Values estimated by a neural network for real and hypothetical materials (not first-principles results):

At the ML-r2SCAN with HSE06 band edges level, YGe on top of O-terminated diamond(001) (remark: this method failed a lab check) shows a barrier height ΦBn of 3.88 eV.
At the ML-GW (G0W0 from r2SCAN) level, La2AgInS5 [Cmc21] shows a predicted E_gap of 2.16 eV.
At the ML-r2SCAN+rVV10 with HSE06 band edges level, an Al3Sc(111) coating on WO3(001) shows a barrier height ΦBn of -0.01 eV.
At the ML-r2SCAN meta-GGA level, Ti71Ta19Ni10 amorphous alloy (remark: a learned potential made the glass) shows a mass density ρm of 7.34 g/cm^3.
According to ML-r2SCAN meta-GGA, amorphous Sn81Al8Ga8Zn3 oxide (remark: a learned potential made the glass) has a static k value of 14.1.
At the ML-r2SCAN with HSE06's shift level, a-ZnO-La2O3-HfO2 (18.2 mol% HfO2 and 13.6 mol% La2O3, balance ZnO) (remark: a learned potential made the glass; this method failed a lab check) shows a predicted band gap energy by the Tauc method of 3.66 eV.
At the ML-r2SCAN meta-GGA level, a (011)-oriented surface of La2Mg4IrAu [Amm2] shows a specific surface energy of 0.94 J/m^2.
At the ML-HSE06 hybrid DFT level, LaCuW2O8 [P-1] shows a predicted E_gap of 2.67 eV.